Estimates, from a fitted model

# ML-estimated fusion temperature [kelvin]; ML-estimated Young's modulus [GPa]; ML-estimated shear modulus [GPa]; ML-estimated thermal conductivity [W/(m K)]
Be13Sb: 1739 250 110 50
CrGd: 1332 66 27 6.1
Ru3N: 1659 290 110 19
AlH9C3: 304 15 6.0 3.8
Cl8 Te1 Zr1: 517 17 6.4 0.75
Cl4 Sn1: 290 12 4.6 1.3
EuGd4O7: 2402 150 58 2.9
Br30 Cr7 Cs9: 920 17 6.7 0.51
Ag1 Cr1 Ge1: 1064 100 36 6.2
Fe8 In9 Tb26: 1194 76 29 1.1
BaNi2Sn (Fm-3m): 1335 61 23 16
Al2 Ga1 Rh1: 1357 170 66 13
Cl6 Cs3 Rh1 (P$\bar{3}$1c): 819 17 6.5 0.58
Tl4MgBr6: 629 21 7.9 0.29
Cl1 O1: 157 11 4.2 2.3
Ca7Hf3CO15: 2162 140 55 2.1
I2O7 (C2/c): 483 57 23 5.6
Bi1 In1 P2 S6: 964 38 15 1.0
YbNi: 1197 74 28 24
BiBr4: 461 15 5.8 0.47
C6 I2 N2 O5: 488 16 6.2 2.5
Eu2 Hf1 O2 S3: 1837 100 40 2.4
La2 Rh1: 1101 36 13 3.4
Ca2Au: 1114 35 13 42
Ba$_{1.01}$CuGe$_{0.85}$Ga$_{0.15}$: 1136 58 23 3.2
Sb$_{0.1}$P$_{0.9}$: 902 57 24 5.5
In3 Os1: 1273 140 55 3.4
Ca1 Cd1 (Pm$\bar{3}$m): 1109 49 20 70
F1.5H0.5: 123 12 4.7 1.9
Ce1 O6: 675 41 16 2.5
F3 Rb1 Sr1: 1373 55 22 2.4